Compound & Space group & Method & Result \\
\hline
rhombohedral Ba$_{8}$Ni$_{3}$Au & R$\bar{3}$m & ML-r²SCAN+rVV10 & K$_{0}$ 12 GPa \\
RaAl2O4 & P63 & ML-r2SCAN meta-GGA & isotope-pure κ$_{ph}$ at T = 300 K, averaged over directions (BTE, r2SCAN) 1.4 W/mK \\
Rb18Ti4O17 & P-1 & ML-r2SCAN meta-GGA & K$_{0}$ 30 GPa \\
monoclinic VMo$_{2}$S$_{4}$ & C2/m & ML-r2SCAN meta-GGA & K$_{0}$ 104 GPa \\